β-Al1.25In0.5Ga0.25O3/β-Al1.25Ga0.75O3 on β-Al1.5Ga0.5O3(010) | an ML model of a dielectric-dependent hybrid + spin-orbit coupling (remark: this method failed a lab check) | hole barrier from the first layer into the second 0.02 eV